Surrogate-model predictions (not first-principles results).

Ga₂Se₂S [I4₁md] was studied in ML-HSE06, where its high-frequency dielectric constant ε∞ equals 5.1.
Au₄NiCaO₈ [Cc] was studied in ML-r2SCAN, where its high-frequency dielectric constant ε∞ (r2SCAN) equals 6.5.
AgBi2FeO6 [R3] was studied in ML-HSE06, where its high-frequency dielectric constant ε∞ equals 7.7.
Within ML-HSE06, on the structure from r²SCAN+U, Ni₈Mn₈S₃O₂₁ [Pccn] is found to have a high-frequency dielectric constant ε∞ of 4.3.
Within ML-r²SCAN and r²SCAN+rVV10, NpY₂Cs₃S₆ [C2/m] is found to have a high-frequency dielectric constant ε∞ of 5.0.
HfAg4Te2S2 [P63/m] was studied in ML-HSE06, where its high-frequency dielectric constant ε∞ equals 7.3.
V₄Al₆O₅F₁₉ [C2/m] was studied in ML-PBEsol+U, where its high-frequency dielectric constant ε∞ equals 3.3.
Sr2In3BiO8 [P21/c] was studied in ML-HSE06, where its high-frequency dielectric constant ε∞ equals 4.2.
Within ML-r2SCAN, Mg₃Se₂O [I4̄m2] is found to have a high-frequency dielectric constant ε∞ (r2SCAN) of 4.1.
Pt₃CdO₆ [Cmmm] was studied in ML-HSE06, on the structure from r²SCAN, where its electronic contribution to the relative permittivity at the HSE06 level equals 9.
Bi₃V₃Zn₄O₁₆ [P1] was studied in ML-r2SCAN, where its high-frequency dielectric constant ε∞ equals 4.5.
Within ML-r2SCAN, WAg₂S₄ [R3m] is found to have a high-frequency dielectric constant ε∞ (r2SCAN) of 5.3.
ZrMgAs₂Se₆ [Pmc2₁] was studied in ML-r2SCAN, where its high-frequency dielectric constant ε∞ (r2SCAN) equals 10.
Within ML-r2SCAN, GdLa₃O₆ [Cm] is found to have a high-frequency dielectric constant ε∞ (r2SCAN) of 4.1.
Within ML-r2SCAN, Al₂Ag₂GeO₆ [C2/m] is found to have a high-frequency dielectric constant ε∞ of 4.0.
Within ML-r2SCAN, In₃YCaO₇ [Cmm2] is found to have a high-frequency dielectric constant ε∞ (r2SCAN) of 4.1.